Estimates, from a fitted model

Likewise, CsO6Ru2 possesses an ML-estimated room-temperature resistivity of 145 μΩ·cm.